Output of a DFT surrogate for materials that may not exist

Calculations on Ir11PtRu2Sc3Sn3 (#10) with ML-r2SCAN meta-GGA yield a sunlight absorbed by an opaque piece of 38.0 %. Calculations on Ca5GeP2 (#119) with ML-r2SCAN meta-GGA yield a r2SCAN gap without the coupling of 0.59 eV. Calculations on nickel(II) metaphosphate (#12) with ML-r²SCAN+U yield a hole density of states mass of 7.7 m_e. With ML-r²SCAN+U, we obtain for FeNbO8Zn4 (#65) a zero point energy of 59.8 meV/atom.